SrGd12O19 [P63/mmc] by ML-r2SCAN → hydrostatic bulk modulus 130 GPa
Zr3Sn12Ag [P4/mmm] by ML-r2SCAN → permittivity at 633 nm (ε2) 31.4
BaZn4In8 [I4/mmm] by ML-r2SCAN → mean sound speed 1.49 km/s
BaInSnPt5 [P4/mmm] by ML-r2SCAN → states at Fermi level 0.332 per eV per atom
MnPd5P [P4/mmm] by ML-r2SCAN → largest atomic moment 4.3 μB
KPrTiSe4 [P21] by ML-r2SCAN+rVV10 and r2SCAN → largest longitudinal d 8.8 pC/N
Cs4Sr4GeAs7 [P21] by ML-r2SCAN+rVV10 → mean sound speed 1.99 km/s
Sr2MgIr4As3 [P-42m] by ML-r2SCAN → absorption of a small sphere in water (700 to 1350 nm) 5.79 μm²/μm³
VPtNi [Fmmm] by ML-r2SCAN → elastic constant (C66) 132.7 GPa
K2Li4SbAs [Pmm2] by ML-HSE06 → electronic polarisability 25.5 Å³ per formula unit
SrSbAsO6 [P312] by ML-r2SCAN → largest clamped film e31f 0.319 C/m²
Ca2Co3As4 [P-4m2] by ML-r2SCAN → colour CIELAB (L*) 72.8